Estimated by a model fitted to DFT

Im-3m Na(100) on P63/mmc NiSb(10-11) by ML-predicted r²SCAN+rVV10 -> interfacial work of separation 1.3 J m⁻²